CsMo3Ni6Te6 (#8)
functional: ML-r2SCAN+rVV10
heat of formation: -0.27 eV atom⁻¹